Estimated by a model fitted to DFT

diamond cubic Si (space group Fd-3m), Pt_Si substitutional defect in the first coordination shell of Ag occupying one Si site by estimated HSE06 -> binding energy (positive if they attract) (Ag_Si(0) + Pt_Si(0) → Ag_Si–Pt_Si(0)) 1.54 eV
bixbyite In2O3, complex of Cu on the In site and Ge replacing an In atom by ML-predicted HSE06 -> complex binding energy with E_F at the host's own trapped hole's level -0.13 eV
zinc-blende GaAs (space group F-43m), O on the As sublattice in the first coordination shell of the O-on-As substitution by surrogate HSE06 -> Fermi-level-dependent binding energy at the conduction band's bottom 0.4 eV
Hf0.5Zr0.5O2 in hafnia's polar orthorhombic form, with Hf and Zr in alternate (001) planes, W-on-Hf substitution paired with substitutional Cu on the Hf site at nearest-neighbour distance by ML-predicted HSE06 (remark: shallow levels aren't counted) -> transition level for +1/0 relative to the VBM 1.37 eV